Machine-learning estimates, not calculations

Formula & Theory & Remark & Work of separation [J/m²] \\
\hline
TiSb$_{2}$(110)/Ni$_{2}$B(211) & ML-r2SCAN+rVV10 & - & 2.8 \\
BeTe(111)A/CaZn$_{2}$P$_{2}$(0001) & ML-r2SCAN+rVV10 & - & 0.92 \\
V$_{3}$Sb(100)/Pd$_{3}$B(110) & ML-r2SCAN+rVV10 & - & 4.09 \\
Cmcm NiB(111) on R-3m RbLuS2(10-11) & ML-r2SCAN+rVV10 & this method failed a lab check: work of separation & 0.47 \\
PbTe(100)/BaAgP(10$\bar{1}$0) & ML-r2SCAN+rVV10 & - & 0.81 \\
RbPrSe$_{2}$(10$\bar{1}$4)/AlSb(110) & ML-r2SCAN+rVV10 & - & 0.5 \\
InP(110)/KTbS$_{2}$(10$\bar{1}$4) & ML-r2SCAN+rVV10 & - & 0.57 \\
CuInO$_{2}$(01$\bar{1}$2)/CaGa$_{2}$As$_{2}$(11$\bar{2}$0) & ML-r2SCAN+rVV10 & - & 1.43 \\
NiSb$_{2}$(101)/Cr(110) & ML-r2SCAN+rVV10 & - & 2.57 \\
ScPt$_{3}$(111)/Ba$_{3}$V$_{2}$O$_{8}$(0001) & ML-r2SCAN+rVV10 & this method failed a lab check: work of separation & 1.07 \\
TaC(100)/MnBi(10$\bar{1}$0) & ML-r2SCAN+rVV10 & - & 0.75 \\
Fd-3m LaPt2(110) on Pnma Sb2S3(100) & ML-r2SCAN+rVV10 & this method failed a lab check: work of separation & 1.72 \\
LaPb$_{3}$(111)/V$_{3}$Sn(111) & ML-r2SCAN+rVV10 & - & 2.39 \\
Cr$_{2}$AlC(10$\bar{1}$0)/ScGe(001) & ML-r2SCAN+rVV10 & - & 1.79 \\
Zr$_{5}$Te$_{4}$(110)/Pd$_{2}$B(010) & ML-r2SCAN+rVV10 & - & 1.76 \\
P4/nmm InBi(001) on Cmcm TiSi2(010) & ML-r2SCAN+rVV10 & - & 1.28 \\
Ti$_{2}$N(110)/Gd$_{2}$BiO$_{2}$(101) & ML-r2SCAN+rVV10 & - & 3.06 \\
Fm-3m Cu(111) on Pnma MgB4(101) & ML-r2SCAN+rVV10 & this method failed a lab check: work of separation & 2.41 \\
Bi$_{4}$Se$_{3}$(0001)/TmAu(111) & ML-r2SCAN+rVV10 & - & 2.25 \\
YB$_{4}$(100)/GaP(110) & ML-r2SCAN+rVV10 & this method failed a lab check: work of separation & 1.6 \\
TmIn$_{3}$(100)/cubic TaN(100) & ML-r2SCAN+rVV10 & - & 2.09 \\
Au(110)/Li$_{2}$S(110) & ML-r2SCAN+rVV10 & this method failed a lab check: work of separation & 1.06 \\
V$_{2}$C(110)/Os(0001) & ML-r2SCAN+rVV10 & - & 5.63 \\
Ru(0001) deposited on MoSi$_{2}$(001) & ML-r2SCAN+rVV10 & this method has passed no lab check, and failed one on pairs that react & 4.68 \\